Learned estimates of DFT results.

[ML-r²SCAN+rVV10] CeLaH2Cl4 in P-6m2, No. 187: ab-plane effective electron mass = 34 m0
[ML-DFT-r2SCAN] MgSn4AlSe8 in F-43m: mean vibrational frequency = 130 cm⁻¹
[ML-r²SCAN+rVV10] AcAg2SiS4 in P-1: vibrational Helmholtz energy A_vib at 200 K = 6.7 meV per atom
[ML-r²SCAN+rVV10] Ag4Ca3I10 in P-1, No. 2, at 300 K: median heat-carrier speed = 1.134 km/s